Zn₃CrO₆ (P1̄)
functional: ML-r2SCAN
mh* (DOS): 5.1 m₀

RbK₂NaO₂ (Pnnm)
functional: ML-r2SCAN
mh* (DOS): 9.9 m₀

TlSe₄O₁₀ (P1̄)
functional: ML-r²SCAN+U
mh* (DOS): 6.9 m₀

Mg₄Se₃S (Pmn2₁)
functional: ML-r²SCAN+rVV10
mh* (DOS): 2.87 m₀

Na₂HfBr₆ (R3̄)
functional: ML-r²SCAN+rVV10
mh* (DOS): 4.5 m₀

KCrSnSe₄ (Pm)
functional: ML-r²SCAN+rVV10
mh* (DOS): 2.27 m₀

K₂GeSi₃O₉ (P6₃/m)
functional: ML-r²SCAN+rVV10
mh* (DOS): 6.0 m₀

FrLiCdS₂ (I4̄m2)
functional: ML-r²SCAN+rVV10
mh* (DOS): 2.61 m₀

AcMoO₃ (Imma)
functional: ML-r²SCAN+U
mh* (DOS): 6.5 m₀

MgIn₂I₈ (C2/m)
functional: ML-r²SCAN+U+rVV10
mh* (DOS): 2.80 m₀

Y₃B₂Al₃O₁₂ (Ia3̄d)
functional: ML-r2SCAN
mh* (DOS): 9.9 m₀

C₂H₄O (P2₁/c)
functional: ML-r²SCAN+rVV10
mh* (DOS): 7.7 m₀

K₂NaAgO₂ (Ibam)
functional: ML-r²SCAN+rVV10
mh* (DOS): 4.5 m₀

CaKInF₆ (Pm)
functional: ML-r²SCAN+U
mh* (DOS): 15.4 m₀

Gd₃TaV₂O₁₁ (P1̄)
functional: ML-r2SCAN
mh* (DOS): 8.2 m₀

Rb₂TlVS₄ (Fddd)
functional: ML-r²SCAN+rVV10
mh* (DOS): 3.35 m₀